The following values are all machine-learning estimates of the named functional's results, rather than calculations or measurements. Some random noise has been added.

For the work of separation (relaxed separated slabs minus the joined interface, per unit area, with the impurity on its preferred side) for TiN(001) in contact with α-cristobalite-type SiO2(001) across an interface containing 6.3e14 atoms/cm² of C (remark: this method failed a lab check: a work of adhesion's change between two substrates), the ML-r²SCAN+rVV10 value is 0.7 J/m².
Q: What is the ML-r²SCAN+rVV10 film-substrate work of separation (including relaxation, with the impurity remaining on the surface where it is more stable) for the Hf(0001)/polar orthorhombic hafnia-type ZrO2(210) junction incorporating 1.1e15 atoms/cm² of Ti (remark: this method failed a lab check: a work of adhesion's change between two substrates)? A: 2.7 J/m².
For the Pd(111)/BaO-ended BaSnO3(001) interface with 2.9e14 atoms/cm² of S (remark: not checked against measurements), the ML-r2SCAN relaxed interfacial work of separation is 0.1 J/m².
Turning to NiAl(110) on WB(112) with 1.0e15 C atoms per square centimetre between them (remark: not checked against measurements), the ML-r2SCAN work of adhesion (energy per area to part the interface into relaxed surfaces, leaving the impurity where the energy is lower) amounts to about 2.2 J/m².
Entry for Rh(111) deposited over 6.7 H atoms per square nanometre on IrO2(110) (remark: not checked against measurements): ML-r2SCAN work of separation = about 1.1 J/m².
Note that the ML-r2SCAN impurity-modified work of separation for the TiN(001)/ZnTiO3(10-14) stack with 10.6 N atoms per square nanometre between the layers (remark: not checked against measurements) is 0.03 J/m².
For a system consisting of the interface between Sn(100) and ZnAl2O4(001) containing 2.3 atoms/nm² of S (remark: not checked against measurements), the ML-r2SCAN work of separation (relaxed separated slabs minus the joined interface, per unit area, with the impurity on its preferred side) is about 0.4 J/m².
[ML-r²SCAN+rVV10] The relaxed work of adhesion for an overlayer of TiN(001) on baddeleyite-type ZrO2(-111) with 6.8e14 atoms/cm² of Cl at the buried interface (remark: this method failed a lab check: a work of adhesion's change between two substrates) is 0.58 J/m².
Within ML-r2SCAN, the relaxed interfacial work of separation for Mo(110) on La2O3(0001) with 13.1 atoms/nm² of Ti trapped beneath the film (remark: not checked against measurements) comes to about 2.0 J/m².
When ReB2(10-10) coated with Au(001), with 1/2 ML of N at the boundary (remark: this method has passed no lab check, and failed one on pairs that react) is treated with ML-r²SCAN+rVV10, the relaxed work of separation (cost per unit area of detaching the film, with the impurity on the more favourable face) is 1.9 J/m².
Using ML-r2SCAN, we find that the relaxed separation energy per unit area for Fe(110) bonded to Sc2O3(110) with an amount of Mg equivalent to 1/4 ML in between (remark: not checked against measurements) is 1.57 J/m².
We report the ML-r²SCAN+rVV10 relaxed work of separation (cost per unit area of detaching the film, with the impurity on the more favourable face) for the Ag(111)-on-Ca-ended CaSnO3(010) interface carrying N at a coverage of 0.15 ML (remark: this method failed a lab check: a work of adhesion's change between two substrates) as 0.8 J/m².
Within the ML-r²SCAN+rVV10 approximation, the work of separation (relaxed, with the impurity staying on whichever surface gives the lower energy) for Ir(111) in contact with B-ended VB2(0001) across an interface containing O at a coverage of 0.22 ML (remark: this method has passed no lab check, and failed one on pairs that react) takes the value about 2.4 J/m².
Property: work of separation (relaxed separated slabs minus the joined interface, per unit area, with the impurity on its preferred side); system: a film of TiN(001) on Pd2Si(11-21) with Zr at 0.38 monolayer coverage at the interface (remark: not checked against measurements); ML-r2SCAN value: about 2.5 J/m².
The table lists the ML-r²SCAN+rVV10 work of separation (relaxed, with the impurity staying on whichever surface gives the lower energy) for Rh(111) bonded to β-gallia-type Ga2O3(100) with 7.6e14 atoms/cm² of N in between (remark: this method failed a lab check: a work of adhesion's change between two substrates) as about 0.65 J/m².
